README: all listed values are machine-learned estimates of what the stated method would give and should not be cited as calculations or measurements. Some random noise has been added.

For the binding energy (positive if they attract) (between neutral defects) of P on O's site next to interstitial O in MgO (Fm-3m), surrogate HSE06 yields 1.6 eV.
Note that the surrogate HSE06 binding energy (positive if they attract) (between neutral defects) for Nb on B's site next to interstitial Cu in cubic BAs (F-43m) is about 2.5 eV.
Note on the zinc–antimony complex (Znᵢ–Sb_N) in h-boron nitride (#194): E_bind for neutral pair from neutral constituents (positive means attraction) with surrogate HSE06 is about 1.55 eV.
Applied to magnesium at a site normally held by W directly beside zinc occupying one W site in 1L-WS2, surrogate HSE06 gives the pair dissociation energy (energy needed to split the neutral pair into isolated neutral defects) as 1.07 eV.
The surrogate HSE06 result for the binding energy of the complex (> 0 is attractive) for neutral pair from neutral constituents of a Pt–vacancy defect pair (PtAl–VAl) in wurtzite aluminum nitride is about 1.71 eV.
For a V_O-Sn_Hf pair in monoclinic hafnia, we find the surrogate HSE06 binding energy of the complex (isolated defects minus complex) for neutral defects to be 0.7 eV.
Checked the surrogate HSE06 binding energy (positive if they attract) (between neutral defects) for Se on S's site next to interstitial Zr in zinc-blende ZnS (F-43m) and got 0.7 eV.
For reference, the surrogate HSE06 complex binding energy (neutral pair from neutral constituents, positive means attraction) for an Y-on-Si substitution next to a Na-on-Si substitution in hafnon (hafnium(IV) silicate) is about 1.1 eV.
We consider a nearest-neighbor As_O–C_i pair in rock-salt magnesium oxide, for which the surrogate HSE06 pairing energy (neutral defects, positive = bound) is about 1.7 eV.
Applied to a complex of O-site C and O-site C in ceria (CeO<sub>2</sub>), surrogate HSE06 gives the pair binding energy (neutral pair from neutral constituents, positive = bound) as 3.7 eV.
According to surrogate HSE06, the binding energy (positive if they attract) (between neutral defects) for a nearest-neighbor V_As–Agᵢ pair in CuAu-type InGaAs₂ (an ordered alloy) equals 1.79 eV.
We report the surrogate HSE06 binding energy (positive if they attract) (between neutral defects) for a defect pair of a Bi-for-O substitution and the Na interstitial in wurtzite zinc oxide (P63mc) as 0.9 eV.
With the surrogate HSE06 functional, the Eb for neutral defects (> 0 is attractive) for H on S's site next to interstitial Au in 2H-MoS2 (P63/mmc) works out to about 1.60 eV.
The complex binding energy for neutral pair from neutral constituents (positive = bound) for a molybdenum–chlorine defect pair (Mo_Zn–Cl_i) in cubic zinc telluride, according to surrogate HSE06, is about 3.31 eV.
In the surrogate HSE06 description of Te on N's site next to interstitial N in beta-Si3N4 (P63/m), the Eb for neutral pair from neutral constituents (energy cost of separating the pair) is 3.4 eV.
With exchange and correlation described by surrogate HSE06, the pair binding energy (neutral pair from neutral constituents, > 0 is attractive) for the La–Li complex (La$_{\mathrm{Cd}}$–Li$_{\mathrm{i}}$) in CdTe is about 0.44 eV.
For the pairing energy (energy cost of separating the pair) for neutral defects of the vacancy-Cd pair (V$_\text{Zn}$–Cd$_\text{Zn}$) in TeZn, surrogate HSE06 yields 0.21 eV.
